Approximate values from a learned model for possibly hypothetical materials (not first-principles results):

Calculations on Re(0001) on O-ended PdCoO2(0001) (delafossite structure) with ML-r2SCAN+rVV10 (remark: this method failed a lab check) yield a work of separation of 3.85 J/m². Calculations on a film of tungsten(110) on silicon carbide (10−10) (4H structure) with ML-r2SCAN+rVV10 (remark: this method failed a lab check) yield a work of separation of 4.19 J/m².